Approximate values: calculated results with some random noise added.

Question: For v(Si)-mediated Te(Si) diffusion in 3C-SiC (F-43m, q=0) (remark: r2SCAN's barrier changed by +0.47 eV from the smaller supercell to the larger, so it may not be converged in the cell's size; The program warned of excitonic_instability at the lowest form or on the highest hop, so an electronic state may not be the lowest; At the highest saddle the closed shell isn't the lowest electronic state), what is the energy barrier for three-dimensional migration in approximate HSE? Answer: about 6.1 eV.
Our approximate HSE estimate of the energy barrier for three-dimensional migration for v(Y)-mediated Mg(Y) diffusion in bixbyite Y₂O₃ (Ia-3, q=-4) (remark: The guest and the vacancy have formal charges of one sign, so they may repel, and be kept together only by the definition) is 2.6 eV.
Applied to interstitial Ni diffusion in bulk 2H-MoS₂ (P6₃/mmc, q=0), approximate r²SCAN gives the migration barrier within the (0 0 1) plane as about 0.9 eV.
The entry for interstitial Ge diffusion in tetragonal SnO (P4/nmm, q=+2) records the approximate r²SCAN migration barrier within the (0 0 1) plane as 1.2 eV.
The approximate HSE result for the energy barrier for three-dimensional migration of interstitial Sn diffusion in fluorite-type CaF₂ (Fm-3m, q=+2) (remark: r2SCAN's barrier changed by -0.37 eV from the smaller supercell to the larger, so it may not be converged in the cell's size) is about 2.11 eV.
The short answer is that the approximate r²SCAN migration barrier within the (0 0 1) plane for interstitial Ge diffusion in hexagonal La₂O₃ (P-3m1, q=+4) (remark: The lowest form's or the saddle's largest moves, in the smaller cell and then in HSE06, add up to over 0.8 Å, so HSE06's value is less sure) is about 1.69 eV.
As for v(Si)-mediated B(Si) diffusion in fluorite-type NiSi₂ (Fm-3m), the energy barrier for three-dimensional migration with approximate r²SCAN comes out at about 1.5 eV.
In approximate r²SCAN, the energy barrier for three-dimensional migration associated with interstitial Si diffusion in zinc-blende BN (F-43m, q=0) (remark: At the highest saddle the closed shell isn't the lowest electronic state) is about 5.8 eV.
We report the approximate r²SCAN migration barrier within the (0 0 1) plane for interstitial vanadium diffusion in 4H-SiC (P6₃mc, q=+2, unpaired electrons: 3) as 3.28 eV.
Approximate r²SCAN migration barrier within the (0 0 1) plane for In migration by the vacancy mechanism in TaN (P-6m2, WC-type, on Ta's site, paired with a vacancy of Ta): 3.98 eV.
If approximate r²SCAN is used for O migration by the interstitial mechanism in YF3 (Pnma, orthorhombic, charge -2), the resulting migration barrier within the (1 0 0) plane is 1.02 eV.
The approximate r²SCAN prediction for the migration barrier within the (0 0 1) plane of interstitial Pd diffusion in tetragonal SnO (P4/nmm, q=0) is about 0.8 eV.
In approximate HSE, the migration barrier within the (0 0 1) plane associated with interstitial P diffusion in ZnO (q=+3) (remark: In r2SCAN a form with the displaced host atom further from the guest, or the host further rearranged, lies up to 0.3 eV below the lowest compact form; At the lowest form or the saddle a carrier is only weakly bound, and spreads over much of the supercell) is 1.3 eV.
For interstitial Ag diffusion in β-Si₃N₄ (P6₃/m, q=0, unpaired electrons: 1), the barrier to migration in the [0 0 1] direction at the approximate HSE level of theory is 0.03 eV.
Result for S migration by the vacancy mechanism in Y2O3 (Ia-3, bixbyite, on O's site, paired with a vacancy of O, charge 0) (remark: At the highest saddle the closed shell isn't the lowest electronic state), approximate HSE level, energy barrier for three-dimensional migration: 2.3 eV.
For the barrier to migration in the [0 1 0] direction of v(Ni)-mediated Mg(Ni) diffusion in orthorhombic NiSi (Pnma) (remark: 2 of the search's elastic bands or relaxations gave no result, which could hide a lower path), approximate r²SCAN yields about 2.9 eV.
